MnCoIr6 (Pm); ML-r²SCAN; DOS at E_F 0.86 per eV per atom